Task: estimate the ML-r2SCAN+rVV10 result for non-crystalline 62.1ZnO–13Ga2O3–11.2In2O3–13.7SiO2 (mol%) (remark: a learned potential made the glass).
Answer: density 5.35 g/cm³